crystal & space group & method & universal anisotropy index \\
\hline
SrSF5 & C2/c & ML-r²SCAN+U & 11.2 \\
Ag1 Al7 Sr2 & #115 & ML-r²SCAN & 0.132 \\
H1 O5 P1 Sr1 Zn1 & #19 & ML-r²SCAN & 0.165 \\
Ca2 Ge1 In3 Rh2 & #8 & ML-r²SCAN & 1.32 \\
Se4 Ta2 Ti1 & #12 & ML-r²SCAN & 0.48 \\
C3 Ta1 Ti5 & #12 & ML-r²SCAN & 0.221 \\
Ir1 O1 Ta1 & #129 & ML-r²SCAN & 1.42 \\
Bi1 C1 Ca1 La2 & #123 & ML-r²SCAN+rVV10 & 0.160 \\
P4 Rh6 Yb1 & #174 & ML-r²SCAN & 0.164 \\
Ag1 Ni1 Zr1 & #189 & ML-r²SCAN & 0.219 \\
Al5 Ge8 Zn5 & #193 & ML-r²SCAN & 0.52 \\
Mo1 Ta1 V2 & #216 & ML-r²SCAN & 0.47 \\
La2 Pt3 Ru1 Si2 Sn2 & #119 & ML-r²SCAN & 0.149 \\
Mn6RuIr & P4/mmm & ML-r²SCAN & 1.08 \\
Au4 Bi2 Ir1 O5 S2 & #139 & ML-r²SCAN+U & 1.83 \\
HoZrB4 & Pbam & ML-r²SCAN & 0.125 \\
Ca1 P3 V4 & #123 & ML-r²SCAN & 2.01 \\
Ga6 Mn2 Nb3 & #59 & ML-r²SCAN & 0.131 \\
Ag3AlF6 & P21/c & ML-r²SCAN+U & 2.73 \\
GaNi2PdN & P4/mmm & ML-r²SCAN & 0.54 \\
MgFeIr2 & Fm-3m & ML-r²SCAN & 0.36 \\
Bi1 Ga1 Sr2 Te5 & #36 & ML-r²SCAN+rVV10 & 0.75 \\
Ba6FeTe2 & P-1 & ML-r²SCAN+rVV10 & 1.54 \\
Cu3 Mg2 Si1 & #166 & ML-r²SCAN & 0.178 \\